Properties predicted by machine learning for materials that may not exist:

Calculations on amorphous Ge37Si20S35Se8 with an ML model of a learned potential yield a mass density ρ$_m$ of 3.06 g/cm3.
Calculations on a-Sb$_{14}$Ge$_4$Se$_{54}$S$_{28}$ with an ML model of a learned potential yield a mass density ρ$_m$ of 3.97 g/cm3.
With an ML model of a learned potential, we obtain for a-As$_{27}$Ga$_{12}$S$_{46}$Se$_{15}$ a mass density ρ$_m$ of 3.45 g/cm3.
Calculations on amorphous Si75Al16Ta9 oxynitride with 38% N with an ML model of a learned potential yield a mass density ρ$_m$ of 3.27 g/cm3.